Pt5Mg4Rh [P4/mnc]
functional: ML-r²SCAN
bulk modulus divided by modulus of rigidity: 2.36

AuTiNi2 [Fm-3m]
functional: ML-r²SCAN
bulk modulus divided by modulus of rigidity: 3.71

AuCr2S4 [Fd-3m]
functional: ML-r²SCAN
bulk modulus divided by modulus of rigidity: 4.21

ordered YHg0.25Mg0.75 [Imm2]
functional: ML-r²SCAN
bulk modulus divided by modulus of rigidity: 1.88

Mg2Pt2ZnAl3 [Cm]
functional: ML-r²SCAN
bulk modulus divided by modulus of rigidity: 2.19

In4Ir2Cu [R-3m]
functional: ML-r²SCAN
bulk modulus divided by modulus of rigidity: 4.21

MgDy2S4 [C2/m]
functional: ML-r²SCAN
bulk modulus divided by modulus of rigidity: 1.92

AuPt3PdAl9Ca3 [Pnma]
functional: ML-r²SCAN
bulk modulus divided by modulus of rigidity: 2.11

CaAs3Se6 [P2_1/m]
functional: ML-r2SCAN+rVV10
bulk modulus divided by modulus of rigidity: 2.64

BaHfGe12IrPt16 [R3m]
functional: ML-r²SCAN
bulk modulus divided by modulus of rigidity: 2.85

ZnRh8Y3 [R3m]
functional: ML-r²SCAN
bulk modulus divided by modulus of rigidity: 2.96

C5H4MgO4 [P4_12_12]
functional: ML-r2SCAN+rVV10
bulk modulus divided by modulus of rigidity: 2.43

Th2ZrHgSb4Pd9 [Ima2]
functional: ML-r²SCAN
bulk modulus divided by modulus of rigidity: 3.30

Al3Ca5 [P4/mmm]
functional: ML-r²SCAN
bulk modulus divided by modulus of rigidity: 1.38

LuNi3 [Pm-3m]
functional: ML-r²SCAN
bulk modulus divided by modulus of rigidity: 2.16

NiCeGe2 [Cmcm]
functional: ML-r²SCAN
bulk modulus divided by modulus of rigidity: 1.77